Task: estimate the ML-r2SCAN with hybrid band edges result for the a-Zr0.9Hf0.1O2–Ge7Sn interface (remark: a learned potential made the glass; this method failed a lab check).
Answer: conduction band offset (CBO, the insulator relative to the semiconductor) 2.54 eV

Q: What does ML-DFT-r2SCAN give for Ca4RuZn (space group C2/c)?
A: The ωp is 2.58 eV.

Task: estimate the ML-DFT-HSE06 result for a (331)-oriented surface of Cs2KPuBr6 (space group Fm-3m) (from the bulk band edges).
Answer: ionization potential 6.00 eV

Q: What does ML-r2SCAN with HSE06's shift give for amorphous Y0.51Ca0.49O1.255 (remark: a learned potential made the glass; this method failed a lab check)?
A: The estimated Tauc gap is 4.80 eV.

Task: estimate the ML-r2SCAN+U result for Ni3Sb(PO4)4 (space group Pm).
Answer: modulus of elasticity in shear 52 GPa

Task: estimate the ML-TASK result for LaYO3 (space group Pm-3m).
Answer: estimated E_gap 4.43 eV

Task: estimate the ML-DFT-r2SCAN result for Zr4GaSnN2 (space group Cm).
Answer: bulk resistivity at room temperature 32.3 uOhm cm

Task: estimate the ML-DFT-r2SCAN result for Bi2NiSnO6 (space group R3).
Answer: estimated E_gap 2.64 eV

Q: What does ML-PBE0 give for La(SeO3)Cl (space group Pnma) (remark: without LO-TO splitting)?
A: The maximum zone-center phonon frequency (no LO-TO splitting) is 874 1/cm.

Task: estimate the ML-r2SCAN with HSE06 band edges result for a Sc2Pt/ZnO(10-10) Schottky junction (remark: this method failed a lab check).
Answer: n-type SBH -0.25 eV

Q: What does ML-DFT-HSE06 give for amorphous Ge0.12Se0.35S0.53 (remark: a learned potential made the glass)?
A: The estimated band gap excluding tail states is 2.76 eV.

Q: What does ML-r2SCAN+rVV10 give for cubic KMnF3(110)/cubic BaSnO3(100) (remark: this method failed a lab check)?
A: The work of interfacial separation is 1.21 J/m2.

Q: What does ML-DFT-r2SCAN give for LaPdAg2 (space group I4/mmm)?
A: The estimated E_gap is 0.00 eV.

Task: estimate the ML-DFT-r2SCAN result for a neutral vacant Co site in Mn3Co2Ge5 (space group P-3m1) (Co-rich).
Answer: defect formation enthalpy ΔHf 0.76 eV

Q: What does ML-r2SCAN+U and HSE06 give for KUO3 (space group Pm-3m)?
A: The static εr is 18.9.

Q: What does ML-DFT-r2SCAN give for Zn3Te2Se (space group Cc)?
A: The average LTC at room temperature excluding isotope scattering, from r2SCAN Boltzmann transport calculations is 11.5 W/(m K).

Q: What does ML-DFT-r2SCAN give for NaY(SO4)2 (space group P21/m)?
A: The average linear thermal expansion coefficient at room temperature is 17.9 10⁻⁶/K.

Q: What does ML-DFT-r2SCAN give for amorphous Se73Al14Ga13 oxide (remark: a learned potential made the glass)?
A: The static k value is 8.1.

Q: What does ML-DFT-HSE06 give for Na3MnIn3O8 (space group R-3m)?
A: The ΔEf is -1.71 eV/atom.

Task: estimate the ML-RPBE result for a (001)-oriented surface of TiSi3 (space group P4/nmm).
Answer: ΔE_OH* (RPBE) -0.21 eV

Q: What does ML-DFT-r2SCAN give for amorphous La0.48B0.31P0.21O1.71 (remark: a learned potential made the glass)?
A: The static k value is 13.6.

Task: estimate the ML-DFT-r2SCAN result for an amorphous SiO2/HfO2 stack with an oxide layer whose cations are 75% silver and 25% gadolinium (remark: a learned potential made the glass; this method failed a lab check; the HfO2 is largely crystalline).
Answer: ΔVt -0.887 V

Q: What does an ML model of a dielectric-dependent hybrid+SOC give for the LaxY1−xGaO3 (x = 0.5)/KNbO3 heterojunction (substrate: Ba0.5Sr0.5TiO3(001)) (remark: this method failed a lab check)?
A: The conduction-band offset (second layer minus the first layer) is -2.68 eV.

Task: estimate the ML-r2SCAN+rVV10 result for MgGa2SiP4 (space group I-42m).
Answer: average LTC at room temperature excluding isotope scattering, from r2SCAN Boltzmann transport calculations 32.3 W/(m K)